Estimated by a model fitted to DFT

{"compound": "RuIn3(101)/cubic HfO2(110) stack", "method": "surrogate r²SCAN+rVV10", "separation work [J m⁻²]": 0.9}
{"compound": "Nb(111)/Ir(111) stack", "method": "surrogate r²SCAN+rVV10", "separation work [J m⁻²]": 5}
{"compound": "Im-3m Nb(100) on R-3c TeO3(01-12)", "method": "surrogate r²SCAN+rVV10", "remark": "this method failed a lab check: work of separation", "separation work [J m⁻²]": 7.6}
{"compound": "InGaZnO4(11-20)/cubic GeTe(111) stack", "method": "surrogate r²SCAN+rVV10", "separation work [J m⁻²]": 0.9}
{"compound": "Mg4Ta2O9(0001)/KLaS2(0001) stack", "method": "surrogate r²SCAN+rVV10", "separation work [J m⁻²]": 0.7}
{"compound": "P63/mmc PtSn(10-10) on Fm-3m LiF(100)", "method": "surrogate r²SCAN+rVV10", "remark": "this method failed a lab check: work of separation", "separation work [J m⁻²]": 0.3}
{"compound": "Os(10-11)/NbAs(001) stack", "method": "surrogate r²SCAN+rVV10", "separation work [J m⁻²]": 5.7}
{"compound": "Sc3InN(110)/Nb(100) stack", "method": "surrogate r²SCAN+rVV10", "separation work [J m⁻²]": 2.4}
{"compound": "NbIr(101)/SrAg5(0001) stack", "method": "surrogate r²SCAN+rVV10", "separation work [J m⁻²]": 2.8}
{"compound": "MoN(11-20)/CaPdF6(01-12) stack", "method": "surrogate r²SCAN+rVV10", "remark": "this method failed a lab check: work of separation", "separation work [J m⁻²]": 3.6}
{"compound": "Sc2Se3(001)/LaFeO3(100) stack", "method": "surrogate r²SCAN+rVV10", "separation work [J m⁻²]": 1.4}
{"compound": "Ru(10-11)/CaCd2P2(0001) stack", "method": "surrogate r²SCAN+rVV10", "remark": "this method failed a lab check: work of separation", "separation work [J m⁻²]": 2.6}
{"compound": "TiN(001)/Bi2O3(−101) interface", "method": "surrogate r²SCAN+rVV10", "remark": "this method failed a lab check: a work of adhesion's change between two substrates", "ideal work of separation (W_sep) [J m⁻²]": 1.3}
{"compound": "NbGa3(112)/MgF2(100) stack", "method": "surrogate r²SCAN+rVV10", "remark": "this method failed a lab check: work of separation", "separation work [J m⁻²]": 0.4}
{"compound": "WN(10-10)/TaN(10-10) [P-6m2] stack", "method": "surrogate r²SCAN+rVV10", "separation work [J m⁻²]": 3.2}
{"compound": "SiTe2(0001)/FeRh(111) stack", "method": "surrogate r²SCAN+rVV10", "separation work [J m⁻²]": 2.3}
{"compound": "Hf2Ge(112)/Ta2Te3(20-1) stack", "method": "surrogate r²SCAN+rVV10", "separation work [J m⁻²]": 1.4}
{"compound": "TiSi2(021) [Cmcm]/Sr2NBr(0001) stack", "method": "surrogate r²SCAN+rVV10", "remark": "this method failed a lab check: work of separation", "separation work [J m⁻²]": 0.2}
{"compound": "Pnma CaTiO3(001) on P21/c Sr2B2O5(001)", "method": "surrogate r²SCAN+rVV10", "separation work [J m⁻²]": 1.1}
{"compound": "GdGaO3(001)/BaF2(111) stack", "method": "surrogate r²SCAN+rVV10", "separation work [J m⁻²]": 1.2}
{"compound": "Pm-3m NdB6(111) on Im-3m W(110)", "method": "surrogate r²SCAN+rVV10", "separation work [J m⁻²]": 3.5}
{"compound": "Pm-3n V3Sn(100) on P63/mmc Ti2AlC(0001)", "method": "surrogate r²SCAN+rVV10", "separation work [J m⁻²]": 3.9}
{"compound": "Fm-3m YSe(100) on P63/mcm Hf5Ge3(10-10)", "method": "surrogate r²SCAN+rVV10", "separation work [J m⁻²]": 2}
{"compound": "Cmcm ScGe(001) on P63/mmc Cd(0001)", "method": "surrogate r²SCAN+rVV10", "separation work [J m⁻²]": 1.3}
{"compound": "Pm-3m AuZn(110) on R-3m Y2C(10-14)", "method": "surrogate r²SCAN+rVV10", "separation work [J m⁻²]": 2.5}
{"compound": "RuAl(110)/Sc2C(0001) stack", "method": "surrogate r²SCAN+rVV10", "separation work [J m⁻²]": 3.8}
{"compound": "ZrTe(10-11)/Ta5Si3(101) stack", "method": "surrogate r²SCAN+rVV10", "separation work [J m⁻²]": 3.4}
{"compound": "NaInS2(10-14)/PbZrO3(100) stack", "method": "surrogate r²SCAN+rVV10", "separation work [J m⁻²]": 0.7}
{"compound": "LaSn3(111)/AgScSe2(10-10) stack", "method": "surrogate r²SCAN+rVV10", "remark": "this method failed a lab check: work of separation", "separation work [J m⁻²]": 1}
{"compound": "Pm-3m Ti3AlN(110) on I-42d AgAlSe2(101)", "method": "surrogate r²SCAN+rVV10", "remark": "this method failed a lab check: work of separation", "separation work [J m⁻²]": 2.7}
{"compound": "BaMoO3(100)/In4Se3(010) stack", "method": "surrogate r²SCAN+rVV10", "remark": "this method failed a lab check: work of separation", "separation work [J m⁻²]": 0.7}
{"compound": "Hf3Ge2(110)/AlSb(110) stack", "method": "surrogate r²SCAN+rVV10", "remark": "this method failed a lab check: work of separation", "separation work [J m⁻²]": 2.1}